Estimates, from a fitted model

# ML-estimated specific electrical resistance [μΩ cm]
Nd₂W₃: 67
Ba₃CsO: 130
Sb₂In₈S: 71
Hf4Rh2O: 280
Co0.72Pd0.28Te1.77: 69
Ga₂Ni [No. 123]: 11
Mg5MnSi3: 110
YPt₃Si: 80
BaRh₅: 44
FRh₄: 13
Ba₂₄Ge₁₃₆ [No. 227]: 250
Ta0.52Mo0.48: 7.7
Eu0.37Lu0.63As [Fm-3m]: 130
ErTmAsP: 71
ZnCo₅P [No. 123]: 41
Te₄Pt₂O [No. 227]: 130